Estimates, from a fitted model

For each compound: ML-estimated c-axis length [angstroms]; ML-estimated highest zone-centre phonon frequency [cm⁻¹]
LuFe10V2 (I4/mmm) = 4.46, 333
Re₃S₇Br₇ (P31c, trigonal) = 9.2, 509
Ba2FeO4 (I4/mmm) = 13.9, 606
Hf0.2Ti0.9Nb0.9Al0.95Ni0.05C (P63/mmc) = 16.1, 632
KAlS₂ (R3̄m, rhombohedral) = 11.1, 493